Surrogate-model predictions for real and hypothetical materials (not calculations).

[ML-r2SCAN] monoclinic KH2F3 (No. 15): average electron effective mass = 0.58 mₑ
[ML-r2SCAN+rVV10] Ga2(MoO4)(TeO3)(OH)2 (P21/m): average electron effective mass = 4.7 mₑ
[ML-r2SCAN+rVV10] triclinic C11H10BrF3N2O3S (No. 2): average electron effective mass = 8.7 mₑ
[ML-HSE06 with spin-orbit coupling where it matters, over all directions] triclinic RbZr3AgSe4S3 (No. 1): average electron effective mass = 0.95 mₑ
[ML-r2SCAN] Cs2Zn3O4 (Ibam): average electron effective mass = 0.32 mₑ
[ML-r2SCAN] YCuS2 (I-42d): average electron effective mass = 0.71 mₑ
[ML-r2SCAN] tetragonal LaTiVO6 (No. 99): average electron effective mass = 2.15 mₑ
[ML-r2SCAN+rVV10] triclinic C20H32CdN4O6Te2 (No. 2): average electron effective mass = 7.4 mₑ
[ML-r2SCAN] cubic Mg6ZrO8 (No. 225): average electron effective mass = 0.49 mₑ
[ML-r2SCAN] Cs2CdNp2O7 (I4/mmm): average electron effective mass = 6.0 mₑ
[ML-r2SCAN+rVV10] cubic Cs2NaGdCl6 (No. 225): average electron effective mass = 20.8 mₑ
[ML-r2SCAN] monoclinic LiMg2SiP3 (No. 14): average electron effective mass = 0.58 mₑ